Predictions of a model fitted to DFT for materials that may not exist (not simulated directly)

We ran ML-DFT (r2SCAN) on Sc3Ni2Pd (space group P4/mmm) and found that its density of states at the Fermi level is 0.62 per eV per atom.
We ran ML-DFT (r2SCAN) on Au6 Ba10 Ca3 V1 (space group Cmmm, No. 65) and found that its visible light transmittance of a 10 nm film is 48.1 %.